Learned estimates of DFT results for known or invented materials.

With ML-r2SCAN+rVV10, we obtain for C24H34N2O10 (space group P-1) an effective mass (holes) of 11 m₀.